Surrogate-model predictions

film of cubic Ag (111) on cubic HoRh (111) | surrogate r2SCAN+rVV10 | work of separation (WoS): 2.45 J/m²
film of cubic Mo3Ge (100) on hexagonal CaIn2P2 (0001) | surrogate r2SCAN+rVV10 (remark: this method failed a lab check: work of separation) | work of separation (WoS): 2.73 J/m²
Fm-3m ZrN(100) on P4/mmm TiAl(001) | surrogate r2SCAN+rVV10 | work of separation (WoS): 3.12 J/m²
film of cubic Mo3Ge (100) on rhombohedral CdCN2 (11-20) | surrogate r2SCAN+rVV10 (remark: this method failed a lab check: work of separation) | work of separation (WoS): 1.65 J/m²
Pm-3m TbMg(100) on Pnnm FeAs2(101) | surrogate r2SCAN+rVV10 (remark: this method failed a lab check: work of separation) | work of separation (WoS): 3.15 J/m²
film of monoclinic Cu2SiSe3 (010) on cubic KHgF3 (110) | surrogate r2SCAN+rVV10 | work of separation (WoS): 0.95 J/m²
film of cubic DyH2 (110) on hexagonal YSi2 (11-20) | surrogate r2SCAN+rVV10 | work of separation (WoS): 1.25 J/m²
film of orthorhombic Ba2ZnAs2 (010) on cubic GaAs (110) | surrogate r2SCAN+rVV10 | work of separation (WoS): 0.59 J/m²
Sc(0001) on Zr-ended ZrB2(0001) (aluminium diboride structure) | surrogate r2SCAN+rVV10 (remark: this method has passed no lab check, and failed one on pairs that react) | interfacial cleavage energy: 3.41 J/m²
I4/m Ti5Se4(100) on P63/mmc Ta2GaC(0001) | surrogate r2SCAN+rVV10 | work of separation (WoS): 2.13 J/m²
AgMg (110) on top of Si-terminated RuSi (111) | surrogate r2SCAN+rVV10 (remark: this method has passed no lab check, and failed one on pairs that react) | interfacial cleavage energy: 2.22 J/m²
film of tetragonal ZnF2 (110) on tetragonal OsAl2 (001) | surrogate r2SCAN+rVV10 | work of separation (WoS): 1.52 J/m²
film of hexagonal ScB2 (11-20) on orthorhombic BiVO4 (010) | surrogate r2SCAN+rVV10 (remark: this method failed a lab check: work of separation) | work of separation (WoS): 2.19 J/m²
W (110) on top of LiF (110) | surrogate r2SCAN+rVV10 (remark: this method failed a lab check: a work of adhesion's change between two substrates) | interfacial cleavage energy: 0.69 J/m²
film of tetragonal MnPd (110) on orthorhombic BiF3 (101) | surrogate r2SCAN+rVV10 (remark: this method failed a lab check: work of separation) | work of separation (WoS): 1.19 J/m²
film of orthorhombic TiSi (110) on rhombohedral PdCoO2 (01-15) | surrogate r2SCAN+rVV10 | work of separation (WoS): 3.71 J/m²
film of orthorhombic LaYO3 (100) on rhombohedral RbLuS2 (10-14) | surrogate r2SCAN+rVV10 | work of separation (WoS): 1.02 J/m²
film of tetragonal Sn (101) on tetragonal AgInSe2 (101) | surrogate r2SCAN+rVV10 (remark: this method failed a lab check: work of separation) | work of separation (WoS): 0.68 J/m²
film of cubic ZrC (100) on tetragonal BiOF (001) | surrogate r2SCAN+rVV10 (remark: this method failed a lab check: work of separation) | work of separation (WoS): 0.89 J/m²
RuAl (110) on top of LaB6 (111) | surrogate r2SCAN+rVV10 (remark: this method has passed no lab check, and failed one on pairs that react) | interfacial cleavage energy: 2.6 J/m²
Cmcm ScSi(001) on Pnma Li3PO4(100) | surrogate r2SCAN+rVV10 (remark: this method failed a lab check: work of separation) | work of separation (WoS): 1.06 J/m²
film of cubic AuZn (110) on tetragonal Sm2O2Te (103) | surrogate r2SCAN+rVV10 (remark: this method failed a lab check: work of separation) | work of separation (WoS): 0.98 J/m²
film of rhombohedral MgTiO3 (01-12) on cubic LaN (100) | surrogate r2SCAN+rVV10 | work of separation (WoS): 2.7 J/m²
I41/amd ScVO4(100) on F-43m AlSb(110) | surrogate r2SCAN+rVV10 | work of separation (WoS): 0.99 J/m²
film of tetragonal LaCuOS (102) on tetragonal SnO (001) | surrogate r2SCAN+rVV10 | work of separation (WoS): 0.56 J/m²
film of tetragonal RuO2 (100) on trigonal Ni2In3 (10-10) | surrogate r2SCAN+rVV10 | work of separation (WoS): 1.85 J/m²
film of orthorhombic Ni2Si (001) on orthorhombic ZrGe2 (010) | surrogate r2SCAN+rVV10 | work of separation (WoS): 3.53 J/m²
film of cubic TmTl (111) on rhombohedral Y2C (0001) | surrogate r2SCAN+rVV10 | work of separation (WoS): 1.99 J/m²
Au (111) on top of C-terminated W2C (110) | surrogate r2SCAN+rVV10 (remark: this method has passed no lab check, and failed one on pairs that react) | interfacial cleavage energy: 2.29 J/m²
Fm-3m Pt(111) on I4/m Nb21S8(110) | surrogate r2SCAN+rVV10 | work of separation (WoS): 5.43 J/m²
film of hexagonal Zn (0001) on cubic ScSe (100) | surrogate r2SCAN+rVV10 | work of separation (WoS): 1.01 J/m²
film of tetragonal MgSb2O6 (001) on cubic MgS (100) | surrogate r2SCAN+rVV10 | work of separation (WoS): 1.12 J/m²